Estimates for ideal, clean interfaces

Calculations on BaCu4S3(010) with a MoC(10-10) overlayer with ML-estimated r²SCAN+rVV10 (remark: this method failed a lab check: work of separation) yield a work of separation of 0.8 J/m².

With ML-estimated r²SCAN+rVV10, we obtain for CuS2(100) with a Ni3Sn4(001) overlayer a work of separation of 1.2 J/m².